Estimates for ideal, clean interfaces

With ML-predicted r2SCAN+rVV10, we obtain for a film of VN(100) [Fm-3m] on ScSb(100) [Fm-3m] a work of separation per unit area of 1.2 J/m².
Calculations on a film of Ba$_2$PCl(0001) [R-3m] on CdTe(111)A [F-43m] with ML-predicted r2SCAN+rVV10 yield a work of separation per unit area of 0.57 J/m².
With ML-predicted r2SCAN+rVV10, we obtain for I-42d AgInSe2(101) on Cmc21 Ag2GeS3(110) a work of separation per unit area of 0.45 J/m².
With ML-predicted r2SCAN+rVV10, we obtain for a film of Mo$_3$B$_2$(100) [P4/mbm] on CsGeI$_3$(11-20) [R3m] (remark: this method failed a lab check: work of separation) a work of separation per unit area of 1.82 J/m².
Calculations on a film of NiB(110) [Cmcm] on Sr$_3$GeO(100) [Pnma] with ML-predicted r2SCAN+rVV10 (remark: this method failed a lab check: work of separation) yield a work of separation per unit area of 1.88 J/m².
Calculations on a film of Li(110) [Im-3m] on BaI$_2$(001) [Pnma] with ML-predicted r2SCAN+rVV10 (remark: this method failed a lab check: work of separation) yield a work of separation per unit area of 0.46 J/m².
With ML-predicted r2SCAN+rVV10, we obtain for P-3m1 SrMg2N2(0001) on Fddd Sc2S3(001) a work of separation per unit area of 1.17 J/m².
Calculations on Fd-3m LaMg2(111) on Pm-3m LaPb3(111) with ML-predicted r2SCAN+rVV10 yield a work of separation per unit area of 1.66 J/m².
Calculations on P-6m2 LiPd(0001) on R-3m Sb2Te3(0001) with ML-predicted r2SCAN+rVV10 (remark: this method failed a lab check: work of separation) yield a work of separation per unit area of 1.48 J/m².
With ML-predicted r2SCAN+rVV10, we obtain for a W(110)/Mg-terminated aluminium diboride-type MgB$_2$(0001) stack (remark: this method has passed no lab check, and failed one on pairs that react) an interface separation energy of 3.17 J/m².
Calculations on a film of Nb$_2$C(100) [Pnma] on SrSn(001) [Cmcm] with ML-predicted r2SCAN+rVV10 yield a work of separation per unit area of 2.03 J/m².
With ML-predicted r2SCAN+rVV10, we obtain for F-43m InSb(100) on P4/nmm PrOCl(001) a work of separation per unit area of 0.21 J/m².
With ML-predicted r2SCAN+rVV10, we obtain for a Pb(001)/Ga-terminated 211 MAX-type Ti$_2$GaC(0001) stack (remark: this method has passed no lab check, and failed one on pairs that react) an interface separation energy of 1.24 J/m².
Calculations on a film of Ta$_2$C(01-11) [P-3m1] on Li$_2$PdO$_2$(001) [Immm] with ML-predicted r2SCAN+rVV10 (remark: this method failed a lab check: work of separation) yield a work of separation per unit area of 2.23 J/m².
With ML-predicted r2SCAN+rVV10, we obtain for a film of BaF$_2$(110) [Fm-3m] on Ca$_2$Si(011) [Pnma] a work of separation per unit area of 1.05 J/m².
Calculations on a film of CuAlO$_2$(01-12) [R-3m] on SrHfO$_3$(010) [Pnma] with ML-predicted r2SCAN+rVV10 yield a work of separation per unit area of 1.77 J/m².